Estimated by a model fitted to DFT

## cubic CdS(110)/ZnRh₂O₄(110) interface
ML-estimated r2SCAN+rVV10 results
ideal work of separation (W_sep): 1.92 J/m2

## Ni₃B(010)/TbAs(100) interface
ML-estimated r2SCAN+rVV10 results
ideal work of separation (W_sep): 2.9 J/m2

## In(101)/VB(010) interface
ML-estimated r2SCAN+rVV10 results
ideal work of separation (W_sep): 3.09 J/m2

## Pm-3m NiAl(110) on Pnma BaBr2(001)
ML-estimated r2SCAN+rVV10 results
remark: this method failed a lab check: work of separation
ideal work of separation (W_sep): 0.39 J/m2

## MgPd(110)/PtSe₂(0001) interface
ML-estimated r2SCAN+rVV10 results
ideal work of separation (W_sep): 1.24 J/m2

## Sc(0001) on PbO(001) (litharge structure)
ML-estimated r2SCAN+rVV10 results
remark: this method failed a lab check: a work of adhesion's change between two substrates
separation work: 0.85 J/m2

## P-6m2 NbN(10-10) on I-42d CuPN2(101)
ML-estimated r2SCAN+rVV10 results
remark: this method failed a lab check: work of separation
ideal work of separation (W_sep): 1.69 J/m2

## Ga(010) bonded to RhSi(001)
ML-estimated r2SCAN+rVV10 results
remark: this method has passed no lab check, and failed one on pairs that react
separation work: 2.16 J/m2

## SrMg(100)/TiSi₂(111) (Fddd) interface
ML-estimated r2SCAN+rVV10 results
ideal work of separation (W_sep): 1.86 J/m2

## NaErS₂(101̄4)/Si₃Ge(110) [diamond structure (100)] interface
ML-estimated r2SCAN+rVV10 results
ideal work of separation (W_sep): 0.93 J/m2

## SiTe₂(101̄0)/CaMoO₄(112) interface
ML-estimated r2SCAN+rVV10 results
remark: this method failed a lab check: work of separation
ideal work of separation (W_sep): 0.63 J/m2

## ScAl₃(100)/PbZrO₃(001) interface
ML-estimated r2SCAN+rVV10 results
remark: this method failed a lab check: work of separation
ideal work of separation (W_sep): 1.81 J/m2

## BaCu₂Se₂(001)/CeO₂(111) interface
ML-estimated r2SCAN+rVV10 results
ideal work of separation (W_sep): 0.84 J/m2

## rhombohedral LaAlO₃(112̄0)/TbNiSb(110) interface
ML-estimated r2SCAN+rVV10 results
ideal work of separation (W_sep): 1.49 J/m2

## Pd(100)/Pd₃Sn(100) interface
ML-estimated r2SCAN+rVV10 results
ideal work of separation (W_sep): 4.06 J/m2

## Fm-3m Al(110) on P42/mnm IrO2(110)
ML-estimated r2SCAN+rVV10 results
ideal work of separation (W_sep): 3.64 J/m2